{"compound": "BiCsMoSe₅", "space_group": "P2₁", "system": "bismuth self-interstitial, growth conditions most conducive to defect formation", "method": "ML-r2SCAN with HSE06 band edges", "remark": "further charges may be stable", "E_form (E_F at midgap) [eV]": 1.37}
{"compound": "Co2Si2O7", "space_group": "C2/m", "method": "ML-r²SCAN", "ion-clamped dielectric constant (r²SCAN)": 4.97}
{"compound": "B₉Ge₂Mo₆S₄Ta₆", "space_group": "C2/m", "system": "(001) surface", "method": "ML-RPBE", "RPBE adsorption energy of H [eV]": -0.06}
{"compound": "Au₂NaSrTi₂", "space_group": "Pmn2₁", "system": "neutral strontium-site vacancy, at the Sr-rich extreme", "method": "ML-r²SCAN", "energy of formation [eV]": 2.18}